Compound, System, Functional, Remark, Transition level above valence band (+1/0) [eV]
orthorhombic indium(III) molybdate, Mo_{In}, ML-r²SCAN with HSE06 band edges, further charges may be stable, 3.33